Values estimated by a neural network for known or invented materials (not calculations):

Formula; Symmetry; System; Functional; ω at 50% κph accumulation [cm-1]
terbium indium gallium selenide Tb₆InGaSe₁₂; No. 2; at T = 300 K; ML-r²SCAN; 26
InZrSe3; R-3; at 300 K; ML-r2SCAN+rVV10; 29
Rb₂Ra₂Mn₃TeO₁₂; No. 164; at T = 300 K; ML-r2SCAN+U; 61
Ag2NbC2S6; C2/c; at 300 K; ML-r2SCAN+rVV10; 35
Ba₉Zn₃Te₄O₂₄; No. 1; at T = 300 K; ML-r²SCAN; 40
K2MoSe4; Pnma; at 300 K; ML-r2SCAN+rVV10; 26
K2PdPt3S6; R-3m; at 300 K; ML-r²SCAN; 46
TiMnFeSnO6; P21/m; at 300 K; ML-r2SCAN+U; 57
Ba₃Ga₃NbPb₂O₁₄; No. 150; at T = 300 K; ML-r²SCAN; 37
Ba₂ZnSbP; No. 11; at T = 300 K; ML-r2SCAN+rVV10; 35
Na2CuO2; C2/m; at 300 K; ML-r2SCAN+U; 80
bismuth tin tantalum oxide BiSnTaO₆; No. 163; at T = 300 K; ML-r²SCAN; 65
Ga₃Ag₃Sn₂GeTe₁₂; No. 2; at T = 300 K; ML-r2SCAN+rVV10; 17
barium magnesium phosphide BaMg₂P₂; No. 164; at T = 300 K; ML-r2SCAN+rVV10; 57
scandium thallium indium sulfide Sc₂Tl₃InS₉; No. 15; at T = 300 K; ML-r²SCAN; 28
barium actinium silver telluride BaAcAgTe₃; No. 62; at T = 300 K; ML-r²SCAN; 27
beryllium cadmium oxide BeCdO₂; No. 156; at T = 300 K; ML-r2SCAN+rVV10; 86
CdTm2O4; Pnma; at 300 K; ML-r²SCAN; 50
lanthanum hafnium oxide La₂HfO₅; No. 15; at T = 300 K; ML-r²SCAN; 51
PdSi₇O₁₆; No. 25; at T = 300 K; ML-r²SCAN; 113
BaLa3MgBe3SbO8; P-1; at 300 K; ML-r2SCAN+rVV10; 54
Cu₂Al₂TeS₃; No. 5; at T = 300 K; ML-r2SCAN+rVV10; 35
Ba₂MgSbAs; No. 36; at T = 300 K; ML-r2SCAN+rVV10; 35
barium tantalum oxide BaTa₆O₁₂; No. 85; at T = 300 K; ML-r²SCAN; 50
protactinium niobium gallium oxide Pa₃Nb₂Ga₅O₂₀; No. 13; at T = 300 K; ML-r²SCAN; 56
barium strontium magnesium arsenide BaSrMgAs₂; No. 167; at T = 300 K; ML-r2SCAN+rVV10; 43
Be₃Fe₂Bi₂Sb₆O₂₄; No. 15; at T = 300 K; ML-r²SCAN; 53
iron oxide Fe₁₁O₁₆; No. 9; at T = 300 K; ML-r²SCAN; 65
zirconium gallium molybdenum oxide ZrGa₂Mo₆O₂₃; No. 148; at T = 300 K; ML-r²SCAN; 43
SrY₂Si₂O₇F₂; No. 2; at T = 300 K; ML-r²SCAN; 59
SnSiSe4; P-42c; at 300 K; ML-r2SCAN+rVV10; 32
Ba₂GaGeP; No. 11; at T = 300 K; ML-r2SCAN+rVV10; 37